Machine-learning estimates, not calculations

With estimated r2SCAN+rVV10, we obtain for the ThGe(100)/lead fluoride (110) interface (remark: this method failed a lab check: work of separation) a work of interfacial separation of 1.03 J/m². Calculations on the Mo₃Ge(100)/tantalum carbide (100) interface with estimated r2SCAN+rVV10 yield a work of interfacial separation of 2.98 J/m². With estimated r2SCAN+rVV10, we obtain for the MnIr(112)/iridium oxide (110) interface a work of interfacial separation of 3.3 J/m². Calculations on the neodymium antimonide (100)/Pd₃B(001) interface with estimated r2SCAN+rVV10 yield a work of interfacial separation of 2.02 J/m². Calculations on the molybdenum(110)/LaZn(100) interface with estimated r2SCAN+rVV10 yield a work of interfacial separation of 3.56 J/m². Calculations on Fm-3m Au(110) on P63/mmc V2AlC(0001) with estimated r2SCAN+rVV10 yield a work of interfacial separation of 3.55 J/m². Calculations on the Sr₄P₂O(001)/cadmium metaarsenate (101̄2) interface with estimated r2SCAN+rVV10 yield a work of interfacial separation of 2.27 J/m². Calculations on the Ag₂BaS₂(0001)/samarium oxysulfide (0001) interface with estimated r2SCAN+rVV10 yield a work of interfacial separation of 0.62 J/m². With estimated r2SCAN+rVV10, we obtain for Imm2 Cu2SnTe3(010) on I-4 Ni3P(100) a work of interfacial separation of 1.63 J/m². With estimated r2SCAN+rVV10, we obtain for the CaTi₂O₄(001)/Sr₂Nb₅O₉(001) interface a work of interfacial separation of 1.56 J/m². Calculations on the Ta₃AlC₂(0001)/NbRu(110) interface with estimated r2SCAN+rVV10 yield a work of interfacial separation of 5.61 J/m². With estimated r2SCAN+rVV10, we obtain for the LaPd₃(100)/manganese bismuth (101̄0) interface a work of interfacial separation of 2.4 J/m². Calculations on the copper(110)/chrome carbide (001) interface with estimated r2SCAN+rVV10 yield a work of interfacial separation of 3.6 J/m². With estimated r2SCAN+rVV10, we obtain for the arsenic(0001)/TiAlN₂(001) [rock salt (100)] interface a work of interfacial separation of 1.35 J/m². With estimated r2SCAN+rVV10, we obtain for Pm-3m ScAl3(110) on F-43m LiAlSi(110) (remark: this method failed a lab check: work of separation) a work of interfacial separation of 1.98 J/m². With estimated r2SCAN+rVV10, we obtain for the osmium(101̄0)/cesium auride (100) interface (remark: this method failed a lab check: work of separation) a work of interfacial separation of 1.56 J/m².